Machine-learning estimates, not calculations

4H-SiC, N–Sb complex (N(Si)–Sb(C)) by ML-HSE06 → pair binding energy for neutral defects (energy cost of separating the pair) 2.99 eV
monoclinic HfO2 (space group P21/c), Be on Hf's site next to interstitial Na by ML-HSE06 → pair binding energy for neutral defects (energy cost of separating the pair) 5.58 eV
diamond cubic Si (space group Fd-3m), As substitutional complexed with a vanadium interstitial by surrogate HSE06 (remark: shallow levels aren't counted) → transition level ε(+1/0) measured from the VBM 0.82 eV
wurtzite GaN (space group P63mc), As–Cu complex (As(Ga)–Cu(Ga)) by estimated HSE06 → pair binding energy for (As(Ga)-Cu(Ga)) (q = 0) formed from As(Ga) (q = +2) + Cu(Ga) (q = -2) (energy cost of separating the pair) 1.97 eV
monoclinic ZrO2 (space group P21/c), P on O's site next to Ta on Zr's site by ML-estimated HSE06 → pair binding energy for (P(O)-Ta(Zr)) (q = +6) formed from P(O) (q = +5) + Ta(Zr) (q = +1) (energy cost of separating the pair) -0.68 eV
β-Ga2O3, La–Sb complex (La(Ga)–Sb(Ga)) by surrogate HSE06 (remark: shallow levels aren't counted) → transition level ε(+2/0) measured down from the CBM 0.81 eV
theta-Al2O3, Y–O complex (Y(Al)–O(i)) by estimated HSE06 → pair binding energy for (Y(Al)-O(i)) (q = +2) formed from Y(Al) (q = +1) + O(i) (q = +1) (energy cost of separating the pair) 0.43 eV
β-Si3N4, C–Li complex (C(N)–Li(Si)) by ML-HSE06 (remark: shallow levels aren't counted) → transition level ε(+3/+2) measured from the VBM 0.09 eV